These calculated values have been blurred a little, so none is exact.

In this work, the segregation energy E_seg from the In0.5Al0.5P interior for Sn replacing Al, Ga or In at the interface of In0.5Al0.5P grown on (001) In0.5Ga0.5P (impurity sheet density 0.78×10¹⁴ cm⁻²) at the approximate r²SCAN level is -0.1 eV.
Question: For the In0.5Al0.5P/In0.5Ga0.5P(001) heterojunction with an interfacial Cu interstitial (impurity sheet density 1.55×10¹⁴ cm⁻²), what is the segregation energy E_seg from the In0.5Al0.5P interior in approximate r²SCAN? Answer: about 0.0 eV.
Next is Cu (interstitial) at the boundary between the Si0.75Ge0.25 layer and the underlying Si(110) (impurity sheet density 1.19×10¹⁴ cm⁻²) (remark: the alloy is an ordered stand-in), where approximate r²SCAN puts the solute segregation energy ΔE_seg referenced to a bulk-like site in Si at 0.0 eV.
With the approximate r²SCAN functional, the solute segregation energy ΔE_seg referenced to a bulk-like site in Ge for Na as an interstitial at the interface of Si0.5Ge0.5 on Ge(001) (0.78×10¹⁴ per cm²) (remark: the alloy is an ordered stand-in) works out to about -0.04 eV.
Applied to the Si0.5Ge0.5/Si(111) heterojunction with Mg on an interfacial Ge or Si site (impurity sheet density 0.65×10¹⁴ cm⁻²) (remark: the alloy is an ordered stand-in), approximate r²SCAN gives the segregation energy E_seg from the Si0.5Ge0.5 interior as about 0.03 eV.
The approximate r²SCAN data give the segregation energy E_seg from the Al0.5Ga0.5As interior for the Zn-for-Al or Zn-for-Ga substitution at the heterointerface of Al0.5Ga0.5As on (001)-oriented GaAs (impurity sheet density 1.56×10¹⁴ cm⁻²) as -0.2 eV.
Approximate r²SCAN puts the segregation energy E_seg from the Si0.75Ge0.25 interior for the Si0.75Ge0.25/Si(110) heterojunction with Tl on an interfacial Ge or Si site (impurity sheet density 1.19×10¹⁴ cm⁻²) (remark: the alloy is an ordered stand-in) at about 0.00 eV.
The segregation energy E_seg from the Si0.5Ge0.5 interior obtained with approximate HSE for N in place of Ge or Si at the interface of Si0.5Ge0.5 on Si(001) (1.69×10¹⁴ per cm²) (remark: another sort of site lies lower; the alloy is an ordered stand-in) is about -0.28 eV.
For reference, the approximate HSE solute segregation energy ΔE_seg referenced to a bulk-like site in Ge for substitutional C on Ge or Si sites at the Ge/Si0.25Ge0.75(001) interface (impurity sheet density 1.59×10¹⁴ cm⁻²) (remark: the alloy is an ordered stand-in) is about -0.2 eV.
According to approximate HSE, the segregation energy E_seg from the Si0.25Ge0.75 interior for B in place of Ge or Si at the interface of Ge on Si0.25Ge0.75(001) (1.59×10¹⁴ per cm²) (remark: the alloy is an ordered stand-in) equals about -0.1 eV.
When Sn replacing Al, Ga or In at the interface of In0.5Al0.5P grown on (001) In0.5Ga0.5P (impurity sheet density 0.78×10¹⁴ cm⁻²) is treated with approximate r²SCAN, the segregation energy E_seg from the In0.5Ga0.5P interior is about 0.00 eV.
We consider O as an interstitial at the interface of Si0.5Ge0.5 on Ge(001) (0.78×10¹⁴ per cm²) (remark: the alloy is an ordered stand-in), for which the approximate r²SCAN solute segregation energy ΔE_seg referenced to a bulk-like site in Ge is -1.8 eV.
For the segregation energy E_seg from the GaAs interior for interfacial As-site P in the AlAs/GaAs(001) heterostructure (impurity sheet density 1.56×10¹⁴ cm⁻²), the approximate r²SCAN value is -0.08 eV.
